Surrogate-model predictions

[estimated HSE06] monoclinic HfO2, interstitial Be next to interstitial N: binding energy of the pair in charge state +5 = -0.83 eV
[estimated HSE06] diamond cubic Si in Fd-3m, Mg on Si's site next to interstitial H: binding energy in the neutral charge state = 2.03 eV
[ML-HSE06] 3C-SiC, P_Si-Ni_i pair: binding energy, neutral complex from neutral partners = 0.06 eV